Estimated by a model fitted to DFT

We ran estimated r2SCAN+rVV10 on a cubic Cu3Au(110)/cubic Yb(100) junction and found that its W_sep is 2.6 J/m2.